Estimates for ideal, clean interfaces

When the cubic HfRu(111)/α-W(110) interface is calculated with estimated r2SCAN+rVV10, the work of separation is 5.01 J m⁻².
We ran estimated r2SCAN+rVV10 on Fm-3m Cu(100) on Pnnm NiSb2(101) and found that its work of separation is 1.99 J m⁻².
When the fcc Pb(100)/cubic NbN(100) interface is calculated with estimated r2SCAN+rVV10, the work of separation is 1.05 J m⁻².
When the cubic Ir(110)/tetragonal Nb$_5$Si$_3$(110) interface is calculated with estimated r2SCAN+rVV10, the work of separation is 5.68 J m⁻².
When the cubic Laves phase YNi$_2$(100)/α-Al(110) interface is calculated with estimated r2SCAN+rVV10, the work of separation is 3.5 J m⁻².
When I41md TaP(001) on Fm-3m RbBr(100) is calculated with estimated r2SCAN+rVV10 (remark: this method failed a lab check: work of separation), the work of separation is 0.66 J m⁻².
We ran estimated r2SCAN+rVV10 on Rh(111) on BN(110) (zinc blende structure) (remark: this method failed its lab check) and found that its work of separation is 2.09 J m⁻².
We ran estimated r2SCAN+rVV10 on Im-3m Ir3Ge7(100) on F-43m DyNiSb(100) (remark: this method failed a lab check: work of separation) and found that its work of separation is 2.27 J m⁻².